Estimated by a model fitted to DFT

Formula & Symmetry & System & Theory & Remark & Result \\
\hline
bixbyite Sc2O3 & - & Ge at a Sc site paired with a S atom occupying an O site & estimated HSE06 & - & neutral-state association energy 1.07 eV \\
WSe2 & P63/mmc & Cr migration by the interstitial mechanism, bulk 2H, charge 0 & ML-HSE06 & - & migration barrier 1.18 eV \\
monoclinic HfO2 & - & Re on Hf's site next to Zr on Hf's site & ML-HSE06 & - & binding energy (positive if they attract) (Re_Hf(+1) + Zr_Hf(0) → Re_Hf–Zr_Hf(+1)) 0 eV \\
In0.5Ga0.5As, with In and Ga in alternate (001) planes (the real alloy is mostly random) & - & Mo_Ga-Y_Ga complex & ML-predicted HSE06 & - & Fermi-level-dependent binding energy at the valence band's top 0.03 eV \\
beta-silicon nitride & - & defect pair of vanadium at an interstitial site and a silicon interstitial & surrogate DFT-HSE06 & shallow levels aren't counted & transition level (4+/3+) above E$_{v}$ 1.09 eV \\
diamond-cubic Ge & Fd-3m & single Ga atom replacing Ge as a nearest neighbour of O at an interstitial site & surrogate HSE06 & - & complex binding energy for total charge -1 0.12 eV \\
WS2 & - & interstitial Ga, q = +1, bulk 2H & ML-estimated r2SCAN & - & kinetic barrier to long-range diffusion 1.28 eV \\
GeO2 & P3121 & B in interstitial configuration [+1], α-quartz & surrogate r2SCAN & - & hopping barrier for long-range diffusion 1.81 eV \\
cubic GaAs & - & S on the As sublattice directly beside F substituting for As & ML-HSE06 & - & binding energy (positive if they attract) (F_As(-2) + S_As(+1) → F_As–S_As(-1)) 1.06 eV \\
4H-SiC & - & nearest-neighbour pair of the Ti_Si substitutional defect and Cl occupying one C site & estimated HSE06 & shallow levels aren't counted & (0/-1) level measured from the valence band maximum 2.73 eV \\
wurtzite AlN & - & nearest-neighbor pair of a nickel atom at an interstitial site and boron at an aluminum site & ML-estimated HSE06 & - & Fermi-level-dependent binding energy at the valence band's top 0.52 eV \\
diamond cubic Si & Fd-3m & Zn on Si's site next to interstitial Mn & ML-HSE06 & shallow levels aren't counted & ε(0/-1) above the valence band maximum 1.13 eV \\
β-Ga2O3 & - & Mg_Ga-Cu_i complex & ML-HSE06 & shallow levels aren't counted & +1/0 level relative to the VBM 2.38 eV \\
ZrO2 & P42/nmc & O-site N with an adjacent O vacancy in charge state +3, tetragonal & ML-predicted r2SCAN & - & rate-limiting migration barrier 1.04 eV \\
c-BN & - & one Na atom in an interstitial position paired with a single H interstitial at nearest-neighbour distance & ML-estimated HSE06 & shallow levels aren't counted & (+2/0) level measured from the valence band maximum 3.02 eV \\
zinc-blende ZnTe & - & substitutional Sn on the Zn sublattice diffusing with a Zn vacancy in charge state 0 & surrogate HSE06 & - & energy barrier for diffusion (excluding formation) 1.57 eV \\
sphalerite (ZnS) & - & Ni-on-Zn substitution with a vacancy left by a missing S atom as its nearest neighbour & surrogate HSE06 & - & pair binding energy at total charge 0 0.9 eV \\
C & - & mobile interstitial Lu [+3], diamond-cubic & ML-predicted HSE06 & - & kinetic barrier to long-range diffusion 2.74 eV \\
low quartz (SiO2) & - & complex of the O vacancy and an extra, interstitial K atom & ML-estimated HSE06 & - & binding energy, neutral complex from neutral partners 1.57 eV \\
zinc-blende SiGe & - & complex of an Al_Ge substitution and substitutional N on the Si sublattice, an ordered alloy & ML-estimated HSE06 & - & reaction energy gain for Al_Ge(-1) + N_Si(0) → Al_Ge–N_Si(-1) 0.8 eV \\
Y2O3 & Ia-3 & vacancy-mediated As_O (V_O partner) with charge +1, bixbyite & ML-r2SCAN & - & activation energy for migration 2.12 eV \\
fluorite CaF2 & - & Sn(i), q = 0 & surrogate r2SCAN & - & rate-limiting migration barrier 0.82 eV \\
cuprite (Cu2O) & - & 1NN complex of the La_Cu substitutional defect with one S atom in place of a host O atom & estimated HSE06 & - & binding energy (Fermi level at mid-gap) 0.09 eV \\
hexagonal La2O3 & - & B_La-Li_La pair & surrogate HSE06 & - & binding energy for B_La(+1) + Li_La(0) → B_La–Li_La(+1) 0.86 eV \\